Estimated by a model fitted to DFT

a CoSi(111) [P213]/CaAg(010) [Cmcm] stack was studied in ML-predicted r²SCAN+rVV10, where its work of separation equals 2.36 J/m².

Pnma NdRhO3(011) on I41/amd HfSiO4(110) was studied in ML-predicted r²SCAN+rVV10, where its work of separation equals 1.77 J/m².

the WO2(111)/AgMg(110) interface was studied in ML-predicted r²SCAN+rVV10 (remark: this method has passed no lab check, and failed one on pairs that react), where its work of separation equals 1.49 J/m².

Within ML-predicted r²SCAN+rVV10, I4/mmm NbPd3(101) on Fm-3m Ag(111) is found to have a work of separation of 2.77 J/m².

Within ML-predicted r²SCAN+rVV10, a Ti2O(0001) [P-3m1]/GeO2(101) [P42/mnm] stack (remark: this method failed a lab check: work of separation) is found to have a work of separation of 6.88 J/m².

R-3m NaInS2(10-14) on Fd-3m Ge(110) was studied in ML-predicted r²SCAN+rVV10, where its work of separation equals 0.63 J/m².

a MgPd(110) [Pm-3m]/Pd3Te2(010) [Cmcm] stack was studied in ML-predicted r²SCAN+rVV10, where its work of separation equals 1.96 J/m².

a BeO(11-20) [P63mc]/Ca2Si(100) [Pnma] stack was studied in ML-predicted r²SCAN+rVV10, where its work of separation equals 0.58 J/m².

Within ML-predicted r²SCAN+rVV10, a Cd(10-11) [P63/mmc]/Cu(111) [Fm-3m] stack is found to have a work of separation of 2.31 J/m².

the Zr-terminated CaZrO3(010)/Ti(0001) interface was studied in ML-predicted r²SCAN+rVV10 (remark: this method failed a lab check: a work of adhesion's change between two substrates), where its work of separation equals 2.43 J/m².

Within ML-predicted r²SCAN+rVV10, a VTc(111) [Pm-3m]/BiVO4(010) [Pbcn] stack (remark: this method failed a lab check: work of separation) is found to have a work of separation of 2.26 J/m².

an IrAs3(110) [Im-3]/BaSnO3(110) [Pm-3m] stack was studied in ML-predicted r²SCAN+rVV10, where its work of separation equals 1.76 J/m².

Within ML-predicted r²SCAN+rVV10, a CoSi2(110) [Fm-3m]/K3Sb(0001) [P63/mmc] stack (remark: this method failed a lab check: work of separation) is found to have a work of separation of 0.86 J/m².

Within ML-predicted r²SCAN+rVV10, a Li(100) [Im-3m]/BaGeF6(10-10) [R-3m] stack (remark: this method failed a lab check: work of separation) is found to have a work of separation of 0.86 J/m².

a ThIr5(0001) [P6/mmm]/Nb6C5(11-1) [C2/m] stack was studied in ML-predicted r²SCAN+rVV10, where its work of separation equals 4.71 J/m².

Within ML-predicted r²SCAN+rVV10, a BaAg2(011) [Imma]/MoTe2(0001) [P63/mmc] stack (remark: this method failed a lab check: work of separation) is found to have a work of separation of 0.69 J/m².

an AuSn(0001) [P63/mmc]/BaO2H2(001) [P21/c] stack was studied in ML-predicted r²SCAN+rVV10 (remark: this method failed a lab check: work of separation), where its work of separation equals 0.56 J/m².

Within ML-predicted r²SCAN+rVV10, Pm-3m TmIn3(111) on P-6m2 LiPd(0001) is found to have a work of separation of 2.59 J/m².

Within ML-predicted r²SCAN+rVV10, an AlTi4N3(0001) [P63/mmc]/ZnSiN2(010) [Pna21] stack (remark: this method failed a lab check: work of separation) is found to have a work of separation of 3.77 J/m².

Within ML-predicted r²SCAN+rVV10, Im-3m Mo(110) on F-43m BP(100) (remark: this method failed a lab check: work of separation) is found to have a work of separation of 4.23 J/m².

Within ML-predicted r²SCAN+rVV10, a MgH2(100) [P42/mnm]/GeSe(001) [Pnma] stack is found to have a work of separation of 0.34 J/m².

Within ML-predicted r²SCAN+rVV10, a Ba2ZrS4(001) [I4/mmm]/CsPbF3(110) [Pm-3m] stack is found to have a work of separation of 0.43 J/m².

Within ML-predicted r²SCAN+rVV10, the YVO4(110)/Ba(110) interface (remark: this method failed a lab check: a work of adhesion's change between two substrates) is found to have a work of separation of 1.09 J/m².

an AlSb(110) [F-43m]/AgTcO4(101) [I41/a] stack was studied in ML-predicted r²SCAN+rVV10, where its work of separation equals 1.05 J/m².

Within ML-predicted r²SCAN+rVV10, a Pd2Ge(10-10) [P-62m]/In2Se3(10-10) [P61] stack (remark: this method failed a lab check: work of separation) is found to have a work of separation of 1.37 J/m².

a Co2Al9(001) [P21/c]/V3S(110) [I-42m] stack was studied in ML-predicted r²SCAN+rVV10, where its work of separation equals 2.84 J/m².

a TbMg(110) [Pm-3m]/RbBr(100) [Fm-3m] stack was studied in ML-predicted r²SCAN+rVV10 (remark: this method failed a lab check: work of separation), where its work of separation equals 0.31 J/m².

a VTc(110) [Pm-3m]/Y2C(0001) [R-3m] stack was studied in ML-predicted r²SCAN+rVV10, where its work of separation equals 3.13 J/m².

Within ML-predicted r²SCAN+rVV10, a NaF(100) [Fm-3m]/CdCl2(0001) [R-3m] stack is found to have a work of separation of 0.21 J/m².

a TaB2(10-11) [P6/mmm]/MgCu2(111) [Fd-3m] stack was studied in ML-predicted r²SCAN+rVV10, where its work of separation equals 3.05 J/m².

Within ML-predicted r²SCAN+rVV10, a ScGe2(010) [Cmcm]/CrB4(101) [Pnnm] stack is found to have a work of separation of 3.13 J/m².

Within ML-predicted r²SCAN+rVV10, a SrTiO3(100) [Pm-3m]/SbI3(01-12) [R-3] stack is found to have a work of separation of 0.44 J/m².